According to ML-r²SCAN+rVV10, Na2Cd3S6 in Pmmn has a bulk elastic modulus of 38 GPa.